Estimates from a network trained on simulations for materials that may not exist (not simulated directly).

Q: What does ML-r2SCAN meta-GGA give for lithium monoboride (Cmcm)?
A: The predicted VBM–CBM gap is 0.00 eV.

Task: estimate the ML-r2SCAN+rVV10 with HSE06 band edges result for the cubic MgTe₂(100)/rhombohedral Ga₂O₃(011̄2) interface, coincidence cell 2.
Answer: ΔEv (MgTe₂ relative to Ga₂O₃) 3.61 eV